Rough figures, taken from calculations and perturbed at random

Ca on Hf's site next to N on O's site in monoclinic HfO2 in P21/c was studied in approximate HSE06, where its ε(3+/2+) − E_v equals 1.22 eV.